Output of a DFT surrogate

With ML-r²SCAN, we obtain for Ti6AgIn5 in Cmmm a formation energy per atom of -0.23 eV atom⁻¹. With ML-r²SCAN, we obtain for Mg8InAl2 in No. 71 a plasma energy of 5.53 eV. Calculations on CaGa on an a-Al2O3 substrate, with 4.5 O/nm² at the interface with ML-r²SCAN (remark: a learned potential made the glass; this method failed a lab check) yield a gate electrode EWF of 3.38 eV. Calculations on K4Na6Co5O10 in No. 1 with ML-r2SCAN+U yield an electronic dielectric constant of 3.28. Calculations on Sr3In2Ge4(40-1) surface in No. 12 with ML-r²SCAN yield a surface energy of 0.60 J/m². With ML-r2SCAN+rVV10 with HSE06 band edges, we obtain for NiAl(110) on Hf-ended SrHfO3(010) (orthorhombic perovskite structure) an n-type Schottky barrier height of 2.41 eV. Calculations on Na2SiTeO6(0001) surface in No. 163 with ML-r²SCAN yield an ionisation energy of 4.74 eV. Calculations on amorphous Si0.57Ta0.25La0.18OxNy (N/(N+O) = 0.16) with ML-r²SCAN (remark: a learned potential made the glass) yield an estimated band gap (tail states included) of 3.12 eV. With ML-HSE, we obtain for Tl9Sb2AsSe9(100) surface in No. 45 (from the bulk band edges) an ionisation energy of 4.96 eV. With ML-r2SCAN+rVV10 with HSE06 band edges, we obtain for As on In's site in In2AsP in R3m (in the growth that favours it most) (remark: further charges may be stable) a formation energy (E_F = E_g/2) of 1.32 eV. Calculations on Pt3Al4P4(051) surface in No. 72 with ML-r²SCAN yield a surface energy of 0.91 J/m². Calculations on Zr4Cr2Si2Se5 in No. 63 with ML-vdW-DF-cx yield a formation energy per atom of -1.02 eV atom⁻¹. With ML-r²SCAN, we obtain for an isolated Si solute atom in vanadium in No. 223 an enthalpy of solution from the pure element of -1.68 eV. With ML-r2SCAN+rVV10, we obtain for Pt/S site exchange in platinum(IV) sulfide in No. 164 (charge: 0) a formation energy of a pair of neighbouring anti-site defects of 3.56 eV. With ML-r2SCAN+rVV10, we obtain for amorphous Se59Sn29Te12 (remark: a learned potential made the glass) an energy of formation ΔE_f of -0.21 eV atom⁻¹. Calculations on GaAs/GaAs0.1875Sb0.8125 on InP(001) with ML-HSE06+SOC (remark: this method failed a lab check) yield a valence-band offset (GaAs minus GaAs0.1875Sb0.8125) of -0.51 eV. With ML-r²SCAN, we obtain for a neutral Ba vacancy in Ba5In15Ag2Pd3 in Fm-3m (Ba-rich) a ΔE_f of 2.56 eV. Calculations on PdCu4Sb in No. 216 with ML-r²SCAN yield a formation energy per atom of -0.02 eV atom⁻¹. Calculations on TmPd2Si(111) surface in No. 62 with ML-r²SCAN yield an electron work function of 3.92 eV. Calculations on BaTa2O6 in P4/mmm with ML-r²SCAN yield a m_e* of 0.50 m_0. With ML-r2SCAN+rVV10, we obtain for amorphous In0.38Si0.26La0.22W0.14O1.84 (remark: a learned potential made the glass) an energy of formation ΔE_f of -2.65 eV atom⁻¹. With ML-r²SCAN, we obtain for Ca4Cd2H9Cl2F in Amm2 a m_e* of 0.66 m_0. Calculations on Sr2Ca2SnS5 in C2/m with ML-r²SCAN yield a formation energy per atom of -2.03 eV atom⁻¹. Calculations on 6H-Ba4Ta2O9 in No. 176 with ML-r²SCAN yield a static dielectric constant ε_0 of 15.9.